Surrogate-model predictions

{"compound": "HfRu(100) [Pm-3m]/NaBr(100) [Fm-3m]", "method": "ML-predicted r2SCAN+rVV10", "remark": "this method failed a lab check: work of separation", "work per unit area to separate the interface into two free surfaces [J/m²]": 0.77}
{"compound": "Ti5Si3(0001) [P63/mcm]/Ti(10-10) [P63/mmc]", "method": "ML-predicted r2SCAN+rVV10", "work per unit area to separate the interface into two free surfaces [J/m²]": 4.21}